Estimated by a model fitted to DFT

Calculations on substitutional Be on the In site as a nearest neighbour of C at a site normally held by In in bixbyite In2O3 [Ia-3] with ML-estimated HSE06 (remark: shallow levels aren't counted) yield a distance of the +1/0 level below the conduction band of 1.35 eV.

With ML-HSE06, we obtain for Re occupying one Si site as a nearest neighbour of an interstitial F atom in quartz (SiO2) [P3221] (remark: shallow levels aren't counted) a CBM-referenced depth of ε(+2/+1) of 6.47 eV.

Calculations on Sn substituting for La paired with interstitial O in hexagonal La2O3 [P-3m1] with surrogate HSE06 (remark: shallow levels aren't counted) yield a distance of the -1/-3 level below the conduction band of 1.48 eV.

Calculations on substitutional niobium on the hafnium sublattice next to a lithium atom at an interstitial site in monoclinic HfO2 with ML-HSE06 (remark: shallow levels aren't counted) yield an energy of the +2/+1 transition below the conduction band bottom of 2.21 eV.

With ML-predicted HSE06, we obtain for the C-on-O substitution paired with an interstitial O atom at nearest-neighbour distance in monoclinic Ga2O3 (remark: shallow levels aren't counted) a transition level below conduction band (+2/0) of 1.14 eV.

Calculations on Ge on Si's site next to Pt on C's site in 4H-SiC with ML-predicted HSE06 (remark: shallow levels aren't counted) yield an energy of the -1/-2 transition below the conduction band bottom of 0.19 eV.

Calculations on a nearest-neighbor pair of N substituting for O and C in place of one O atom in argutite (GeO2) with ML-estimated HSE06 (remark: shallow levels aren't counted) yield a charge transition level (+1/0) below the conduction band minimum of 1.05 eV.

With ML-HSE06, we obtain for interstitial Cu adjacent to the Sn_C substitutional defect in C [Fd-3m] (remark: shallow levels aren't counted) a depth of the +1/0 level below the CBM of 1.9 eV.

With estimated HSE06, we obtain for the Li_Si-O_i pair in beta-Si3N4 (remark: shallow levels aren't counted) a CBM-referenced depth of ε(0/-1) of 4.61 eV.

Calculations on Al on Zr's site next to Si on O's site in monoclinic ZrO2 with surrogate HSE06 (remark: shallow levels aren't counted) yield a -1/-2 transition level relative to the CBM (downward) of 1.53 eV.

With surrogate HSE06, we obtain for Zn substituting for Si next to a vacancy on the Si site in zinc-blende SiGe [F-43m] (an ordered alloy) (remark: shallow levels aren't counted) a distance of the 0/-1 level below the conduction band of 0.79 eV.

Calculations on Mg on Si's site next to S on O's site in ZrSiO4 [I41/amd] with ML-predicted HSE06 (remark: shallow levels aren't counted) yield a ε(+4/+2) measured down from the conduction band edge of 5.12 eV.

Calculations on a single P atom replacing O as a nearest neighbour of Ba on the Al sublattice in θ-Al2O3 with surrogate HSE06 (remark: shallow levels aren't counted) yield a depth of the +4/+2 level below the CBM of 5.47 eV.

Calculations on a Cd_W substitution next to a Mo atom occupying a W site in 2H-WSe2 with ML-HSE06 (remark: shallow levels aren't counted) yield a ε(0/-1) measured down from the conduction band edge of 1.05 eV.

With estimated HSE06, we obtain for the C_Al-C_N complex in wurtzite AlN (remark: shallow levels aren't counted) a +4/+1 transition level relative to the CBM (downward) of 4.81 eV.